# Neural-network predictions for real and hypothetical materials (not calculations)

With ML-r²SCAN with HSE06 band edges, we obtain for a nickel substitutional on magnesium (Ni_Mg) in magnesium vanadium nitride (Mg₂VN₃) (Cmc2₁) (remark: further charges may be stable) a trap level Et − Ev (0/-) of 2.62 eV. With ML-DFT-r2SCAN, we obtain for a-Co-Ta-Fe-Ba (22 at.% Ta, 19 at.% Fe and 9 at.% Ba, balance Co) (remark: a learned potential made the glass; the modulus is about 15% above a fully relaxed glass's) an E of 92 GPa. With an ML model of the study of adsorption in HSE06 (starting from r²SCAN's structures), we obtain for the (001) face of YLa₂Sn intermetallic (Cmcm) a HSE06 adsorption energy of OH of -2.60 eV. Calculations on Sr3Mn2PbWO11 (C2/m) with ML-DFT-r2SCAN yield a shear modulus of 74 GPa. With ML-DFT-r2SCAN, we obtain for Mg3MoN4 (P63mc) a predicted E_gap of 3.41 eV. Calculations on calcium indium chromium sulfide (CaInCrS₄) (Imma) with ML-DFT-r2SCAN yield a shear modulus of 18.2 GPa. Calculations on BaRh₂Sn₂ intermetallic (Fddd) with ML-DFT-r2SCAN yield a plasma frequency of 2.64 eV. With ML-HSE06 + spin-orbit coupling, we obtain for the interface of In₀.₅Al₀.₁₂₅Ga₀.₃₇₅Sb with InAs₁₋ₓSbₓ (x = 0.125), pseudomorphic on GaSb(110) (remark: this method failed a lab check) a conduction-band offset (InAs₀.₈₇₅Sb₀.₁₂₅ minus In₀.₅Al₀.₁₂₅Ga₀.₃₇₅Sb) of -0.94 eV.